InSe (0001) [P6_3/mmc] grown on Hf2Ge (211) / ML-r²SCAN+rVV10 (remark: this method failed a lab check) / work of separation W_sep 1.20 J/m^2
HgCdO2 (11-1) grown on AgInS2 (110) / ML-r²SCAN+rVV10 (remark: this method failed a lab check) / work of separation W_sep 0.77 J/m^2